Output of a DFT surrogate for real and hypothetical materials (not first-principles results)

compound, symmetry, functional, magnitude of the spin polarization at the Fermi level [%]
MnFe2SiGe2, Pnma, ML-r2SCAN, 0.4
TaCo4Ir, P3m1, ML-r2SCAN, 51.4
Fe3MnB6, #11, ML-r2SCAN, 2.6
Ga3Ni8Mn2Ge2Si, #99, ML-r2SCAN, 5.4